None of the values below was calculated or measured; each is a machine-learned estimate of what the named method would yield. Some random noise has been added.

Our ML-r²SCAN estimate of the work of separation (relaxed, with the impurity staying on whichever surface gives the lower energy) for an overlayer of V(110) on Mn5Si3-type Ti5Si3(10-10) with a sheet density of 7.9e14 Cr atoms per cm² at the buried interface (remark: not checked against measurements) is 3.9 J/m2.
The table lists the ML-r²SCAN work of separation after relaxation for the Au(111)/Pt-terminated delafossite-type PtCoO2(0001) interface after the addition of B at a dose of 2.1e14 cm^-2 (remark: not checked against measurements) as 2.6 J/m2.
Modelling Au(001) on rutile-type IrO2(101) with a sheet density of 1.1e15 F atoms per cm² where the two meet (remark: not checked against measurements) with ML-r²SCAN, one finds that the relaxed separation work is 1.53 J/m2.
ML-r²SCAN predicts the interfacial work of separation for the interface between Fe(110) and monoclinic tungsten trioxide-type WO3(001) containing 5.5 atoms/nm² of F (remark: not checked against measurements) to be about 1.0 J/m2.
In the case of the Cr(110)/antifluorite-type Na2O(111) interface with 2.9 atoms of Cl per square nanometre (remark: this method failed a lab check: a work of adhesion's change between two substrates), the relaxed separation work (lower of the values for leaving the impurity on the film or on the substrate) from ML-r²SCAN+rVV10 is 0.6 J/m2.
At the ML-r²SCAN+rVV10 level, the film-substrate work of separation (including relaxation, with the impurity remaining on the surface where it is more stable) for the Ir(111)-on-HfO2(110) (polar orthorhombic hafnia type) interface carrying O at an areal density of 13.7 nm^-2 (remark: this method failed a lab check: a work of adhesion's change between two substrates) is about 0.75 J/m2.
ML-r²SCAN+rVV10 interfacial work of separation for a layer of Ag(111) on a substrate of GeO2(101) (rutile type) with 1 ML of O sandwiched between them (remark: this method failed a lab check: a work of adhesion's change between two substrates): about 0.60 J/m2.
Estimated relaxed film-substrate work of separation for rutile-type RuO2(100) covered first with 1.3e15 H atoms per square centimetre and then with Cu(001) (remark: not checked against measurements) (ML-r²SCAN): 1.8 J/m2.
The value we adopt for the ML-r²SCAN interfacial work of separation (both surfaces relaxed, impurity retained by the one that binds it more strongly) of the interface between RuAl(110) and orthorhombic perovskite-type SrHfO3(001) containing a sheet density of 4.3e14 B atoms per cm² (remark: not checked against measurements) is 1.8 J/m2.
We report the ML-r²SCAN+rVV10 work of separation after relaxation for an interface holding S at a coverage of 3/4 ML between Rh(001) and In2O3(110) (bixbyite type) (remark: this method failed a lab check: a work of adhesion's change between two substrates) as about 0.4 J/m2.
We report the ML-r²SCAN work of separation after relaxation for the Ba(110)/β-NaFeO2-type MgSiN2(100) interface with H at a dose of 8.3e14 cm^-2 (remark: not checked against measurements) as 1.2 J/m2.
